A fitted model's guesses for known or invented materials (not simulated directly).

| compound | symmetry | method | remark | estimated bandgap [eV] |
|---|---|---|---|---|
| Sn$_{2}$Sr$_{3}$O$_{7}$ | #199 | an ML model of an optimally tuned hybrid with spin-orbit coupling | - | 4.93 |
| Rb3PuO | P1 | ML-HSE | - | 0.10 |
| Ga$_{2}$BiLi$_{3}$O$_{6}$ | #5 | an ML model of an optimally tuned hybrid with spin-orbit coupling | - | 3.99 |
| CaSi6N8 | Imm2 | ML-HSE | - | 4.46 |
| SnZnTlBr$_{5}$ | #15 | ML-HSE | - | 3.32 |
| LiUCl6 | C2/m | ML-HSE | - | 3.34 |
| CH$_{3}$P$_{5}$ | #1 | ML-HSE | - | 2.39 |
| NbRb$_{3}$Te$_{4}$ | #62 | ML-HSE | - | 1.96 |
| ordered K$_{0.4}$Rb$_{0.6}$Br | #12 | ML-HSE | - | 5.50 |
| KRaSrLaTi4O12 | Amm2 | ML-HSE | - | 3.58 |
| Fe$_{11}$GaEr$_{3}$Si$_{3}$Ge$_{2}$ | #194 | ML-HSE | 4f levels left out | 0.00 |
| ordered Cs$_{0.5}$Li$_{1.5}$Tl$_{3}$Ag$_{3}$Te$_{6}$Se | #107 | ML-HSE | - | 0.05 |
| Cr$_{2}$CoEu$_{3}$O$_{9}$ | #14 | ML-HSE | - | 0.63 |
| EuYbCs$_{3}$Fr$_{3}$F$_{12}$ | #11 | ML-HSE | - | 4.98 |
| Fe$_{6}$CrO$_{12}$ | #148 | ML-HSE | - | 1.90 |
| K2Cd2PdO4 | P42/m | ML-HSE | - | 2.56 |
| Te$_{3}$O$_{8}$ | #65 | ML-HSE | - | 2.36 |
| Pt$_{3}$Mg$_{2}$O$_{8}$ | #186 | ML-HSE | - | 2.93 |
| Pr$_{2}$Si$_{2}$SnPSe$_{9}$ | #9 | ML-HSE | 4f levels left out | 1.57 |
| BaTe$_{3}$S$_{6}$ | #56 | ML-HSE | - | 1.56 |
| magnesium bismuthide | #122 | ML-HSE | - | 0.64 |
| BeHg2S3 | Imm2 | ML-HSE | - | 1.52 |
| chromium germanium telluride | #148 | ML-HSE06+D3 | - | 0.79 |
| Hf$_{3}$Nd$_{2}$Se$_{8}$BrCl | #60 | ML-HSE | 4f levels left out | 1.92 |
| SnCu$_{5}$InBe$_{2}$Ca$_{2}$S$_{12}$ | #2 | ML-HSE06+D3 | - | 0.46 |
| FeGa$_{7}$H$_{8}$Xe$_{8}$O$_{8}$ | #160 | ML-HSE | - | 2.51 |
| PaSr$_{2}$P$_{3}$ | #25 | ML-HSE | - | 1.17 |
| Nd$_{2}$O$_{6}$S | #15 | ML-HSE | 4f levels left out | 6.87 |
| C$_{7}$H$_{11}$ClN$_{2}$O$_{2}$S | #2 | ML-HSE | - | 4.28 |
| Pt3VAl8 | C2/m | ML-HSE | - | 0.00 |
| Zn$_{2}$Ba$_{3}$O$_{5}$ | #68 | ML-HSE | - | 3.39 |
| Zr2N | Pnnm | ML-HSE | - | 0.00 |